Task: estimate the ML-r²SCAN result for a (10-11)-oriented surface of Sc₂InN in R-3m.
Answer: vacuum work function 3.46 eV

Task: estimate the ML-r²SCAN result for a (10-2)-oriented surface of Y₂Nb₄Zn₃C₃ in C2/c.
Answer: vacuum work function 3.53 eV

Q: What does ML-r²SCAN give for a (100)-oriented surface of Fe₅Sn in C2/m?
A: The vacuum work function is 4.16 eV.

Q: What does ML-r²SCAN give for the (10-10) surface of CaGa2 in P63/mmc?
A: The vacuum work function is 2.89 eV.